Surrogate-model predictions

| formula | symmetry | case | functional | remark | result |
|---|---|---|---|---|---|
| zinc-blende TeZn | - | diffusion of the Re_Zn-V_Zn complex, 3+ charge state | surrogate r²SCAN | - | migration barrier 2.08 eV |
| wurtzite AlN | - | chlorine substituting for nitrogen neighboring the vanadium interstitial | ML-predicted HSE06 | - | E_bind (positive if bound) for (Cl_N-vanadiumᵢ)[+4] formed from Cl_N[+2] + vanadiumᵢ[+2] -1.78 eV |
| bromellite (BeO) | - | (Ta_Be–Y_Be) defect complex | ML-estimated HSE06 | shallow levels aren't counted | (−1/−2) CTL above the VBM 8.56 eV |
| polar orthorhombic HfO₂ | - | Inᵢ migration, 3+ charge state | ML-predicted HSE06 | - | migration barrier 2.23 eV |
| bixbyite O₃Sc₂ | - | Coᵢ migration, 1+ charge state | estimated r²SCAN | - | migration barrier 1.34 eV |
| 3C-CSi | F4̄3m | (S_C–Sc_C) defect complex | ML-predicted HSE06 | - | E_bind (positive if bound) for (S_C-Sc_C)[+2] formed from S_C[+2] + Sc_C[0] 0.3 eV |
| hexagonal BN | - | (Sc_B–Crᵢ) defect complex | surrogate HSE06 | - | E_bind (positive if bound) for Fermi level in the middle of the gap 1.06 eV |
| low quartz (O₂Si) | - | (C_O–Zn_Si) defect complex | ML-estimated HSE06 | - | E_bind (positive if bound) for neutral pair from neutral constituents 5.28 eV |
| alpha-Al₂O₃ | R3̄c | (Fe_Al–Niᵢ) defect complex | surrogate HSE06 | shallow levels aren't counted | (−1/−2) CTL above the VBM 7.29 eV |
| zinc-blende AsB | - | Ptᵢ migration, neutral charge state | surrogate HSE06 | - | migration barrier 1.18 eV |
| Si | Fd-3m | Lu migration by the vacancy mechanism, diamond-cubic, on Si's site, paired with a vacancy of Si, charge 0 | ML-predicted HSE06 | - | migration barrier 2.86 eV |
| GaInO₄Zn | P2/m | (Na_Zn–P_In) defect complex, an ordered alloy | surrogate HSE06 | - | E_bind (positive if bound) for Fermi level at the valence band maximum 0.46 eV |
| zinc-blende ZnS | F-43m | La on Zn's site next to Sn on Zn's site | ML-estimated HSE06 | - | E_bind (positive if bound) for (La_Zn-Sn_Zn)[−1] formed from La_Zn[+1] + Sn_Zn[−2] 0.99 eV |
| bixbyite O₃Y₂ | - | Mnᵢ migration, 1+ charge state | surrogate r²SCAN | - | migration barrier 0.78 eV |
| diamond-cubic Ge | Fd-3m | Te on Ge's site next to interstitial Ni | ML-estimated HSE06 | - | E_bind (positive if bound) for Fermi level at the conduction band minimum -0.01 eV |
| baddeleyite (O₂Zr) | - | (Be_Zr–Cl_O) defect complex | estimated HSE06 | shallow levels aren't counted | (+1/−1) CTL above the VBM 1.32 eV |